Surrogate-model predictions

With ML-estimated HSE06, we obtain for Ba on Al's site next to Ti on Al's site in wurtzite AlN [P63mc] an association energy (Ba_Al^1+ + Ti_Al^1+ ⇌ (Ba_Al–Ti_Al)^2+, positive if bound) of 0.11 eV.
With estimated HSE06, we obtain for the complex formed by O-site As and La-site B in A-type lanthanum(III) oxide an association energy (neutral pair from neutral constituents, positive if bound) of 1.67 eV.
Calculations on a vacancy of Ge next to interstitial Co in zinc-blende SiGe [F-43m] (an ordered alloy) with surrogate HSE06 yield an association energy (Va_Ge^2- + Co_i^0 ⇌ (Va_Ge–Co_i)^2-, positive if bound) of 2.17 eV.
Calculations on Fe on Si's site next to interstitial O in Si2N2O [Cmc21] with ML-HSE06 yield an association energy (Fe_Si^2- + O_i^2- ⇌ (Fe_Si–O_i)^4-, positive if bound) of -1.61 eV.
Calculations on Ge on Si's site next to P on Si's site in diamond cubic Si [Fd-3m] with ML-HSE06 yield an association energy (Ge_Si^0 + P_Si^1+ ⇌ (Ge_Si–P_Si)^1+, positive if bound) of -0.01 eV.
With surrogate HSE06, we obtain for the complex formed by Y-site Mn and Y-site Si in bixbyite yttrium(III) oxide an association energy (Mn_Y^1+ + Si_Y^2+ ⇌ (Mn_Y–Si_Y)^3+, positive if bound) of 0.3 eV.
With ML-HSE06, we obtain for the complex formed by Al-site Ti and interstitial vanadium in α-aluminium oxide [R-3c] an association energy (Ti_Al^1- + vanadium_i^1- ⇌ (Ti_Al–vanadium_i)^2-, positive if bound) of 0.94 eV.
Calculations on the complex formed by Si-site Ca and N-site Te in β-silicon nitride [P63/m] with estimated HSE06 yield an association energy (neutral pair from neutral constituents, positive if bound) of 5.94 eV.
With ML-HSE06, we obtain for interstitial Co next to interstitial Ga in wurtzite GaN [P63mc] an association energy (Co_i^1+ + Ga_i^1+ + 2 e⁻ ⇌ (Co_i–Ga_i)^0, positive if bound) of 0.67 eV.
Calculations on the complex formed by O-site Se and O-site Se in monoclinic zirconium oxide [P21/c] with ML-predicted HSE06 yield an association energy (Se_O^0 + Se_O^2+ ⇌ (Se_O–Se_O)^2+, positive if bound) of 1.22 eV.
Calculations on the complex formed by Cu-site Si and Cu-site Zn in cuprite dicopper oxide with estimated HSE06 yield an association energy (Si_Cu^1+ + Zn_Cu^1+ ⇌ (Si_Cu–Zn_Cu)^2+, positive if bound) of -0.27 eV.
With estimated HSE06, we obtain for the complex formed by Si-site I and a vacant Si site in 4H-silicon carbide an association energy (I_Si^0 + Va_Si^2- ⇌ (I_Si–Va_Si)^2-, positive if bound) of 2.47 eV.